Estimates from a network trained on simulations for known or invented materials (not first-principles results):

Calculations on Zr$_{5}$Ti$_{2}$In$_{5}$ (#12) with ML-DFT (r2SCAN) yield a phonon-limited resistivity at 300 K of 112 μΩ cm. Calculations on the 1L α-In$_{2}$Se$_{3}$ (octahedral In down)/Ru (10$\bar{1}$1) interface with ML-r2SCAN+rVV10 with HSE06 band edges (remark: this method failed a lab check) yield an electron barrier of -0.1 eV.